Estimates, from a fitted model

Columns: ML-estimated formation enthalpy [eV per atom]; ML-estimated volume per atom [Å³]
LaAl0.86Ni4.14 is -0.45 14.94
IrWO4 is -1.56 11.15
Ce3Pt is -0.67 29.1
MgNi3 is -0.16 12.44
Sr4As3CN6Cl9 is -1.25 22.3
Mo1.8Pt0.2 is -0.05 15.49
ReNa2Br6 is -1.06 29.8
Rb2AlSnAs3 is -0.54 31.4